Machine-learning estimates, not calculations

Crystal, Symmetry, Case, Theory, Remark, Result
HfO2, Pca21, vacancy of Hf next to interstitial O, estimated hybrid DFT (HSE06), -, binding energy (positive if they attract) (v_Hf(0) + O_i(0) → v_Hf–O_i(0)) 2.22 eV
beta-Ga2O3, -, Li–Na defect pair (LiGa–NaGa), estimated hybrid DFT (HSE06), -, binding energy (positive if they attract) (Li_Ga(-1) + Na_Ga(-2) → Li_Ga–Na_Ga(-3)) -0.14 eV
sapphire (Al2O3), -, S–Zr defect pair (SO–ZrAl), surrogate hybrid DFT (HSE06), -, binding energy (positive if they attract) (between neutral defects) 0.31 eV
Ga1 N1, -, Cu–O defect pair (Cu_i–O_i), ML-hybrid DFT (HSE06), shallow levels aren't counted, transition level above valence band (+2/+1) 0.54 eV